Estimates, from a fitted model

Columns: ML-estimated melting point [K]; ML-estimated formation enthalpy [eV per atom]; ML-estimated bulk modulus [gigapascals]; ML-estimated Young's modulus [gigapascals]; ML-estimated volume per atom V₀ [Å³]
Ca2MgN2 = 1600 -0.9 90 120 16.0
AlLiS2 = 1500 -1.5 50 60 19.7
Te0.2S0.8 = 500 -0.01 13 24 26
Na8S6Sn = 1100 -1.2 28 37 23
Mg4Co2Sn3 = 1100 -0.23 72 110 19.5
Cd9Ru8Tm26 = 1300 -0.43 75 90 24
B6Ca6Gd2O27Y6 = 2000 -3.5 130 130 12.6
Ge5Pd3Sm2 = 1400 -0.78 110 130 18.3